Estimates for ideal, clean interfaces

{"compound": "C15 NdMg2 (110) on M'-GdTaO4 (010)", "method": "ML-estimated r²SCAN+rVV10", "remark": "this method failed a lab check: work of separation", "work of separation [J/m²]": 1.31}